Estimated by a model fitted to DFT

baddeleyite-type HfO2, defect pair of the copper interstitial and hafnium-site cadmium (Cu_i–Cd_Hf) by ML-HSE06 (remark: shallow levels aren't counted) -> E(+1/0) - E_VBM 1.12 eV
4H-SiC (P63mc), As on Si's site next to F on Si's site by ML-estimated HSE06 -> association energy (neutral pair from neutral constituents, isolated defects minus complex) 2.11 eV
diamond cubic Si (Fd-3m), Sb on Si's site next to interstitial Mn by ML-HSE06 (remark: shallow levels aren't counted) -> E(+1/0) - E_VBM 1.01 eV
monoclinic ZrO2 (P2_1/c), defect pair of the manganese interstitial and zirconium-site zinc (Mn_i–Zn_Zr) by ML-estimated HSE06 (remark: shallow levels aren't counted) -> E(+1/0) - E_VBM 2.51 eV
α-quartz SiO2, defect pair of oxygen-site iodine and oxygen-site carbon (IO–CO) by ML-HSE06 -> association energy (C_O^{+1} + I_O^{+1} ⇌ (C_O-I_O)^{+2}, isolated defects minus complex) 1.01 eV
sapphire (Al2O3), defect pair of aluminum-site zinc and aluminum-site barium (ZnAl–BaAl) by ML-estimated HSE06 (remark: shallow levels aren't counted) -> E(-1/-2) - E_VBM 2.38 eV
cubic diamond (C), defect pair of a substitutional aluminum atom and a substitutional silver atom (AlC–AgC) by ML-HSE06 (remark: shallow levels aren't counted) -> E(+1/0) - E_VBM 0.98 eV
AlN (P6_3mc), argon hopping between interstitial positions, wurtzite, neutral by estimated r2SCAN -> migration barrier 1.14 eV
zinc-blende GaAs, defect pair of gallium-site silicon and gallium-site indium (SiGa–InGa) by ML-estimated HSE06 -> association energy (neutral pair from neutral constituents, isolated defects minus complex) 0.02 eV
cubic Y2O3, defect pair of the nitrogen interstitial and oxygen-site fluorine (N_i–F_O) by ML-predicted HSE06 -> association energy (Fermi level in the middle of the gap, isolated defects minus complex) 0.73 eV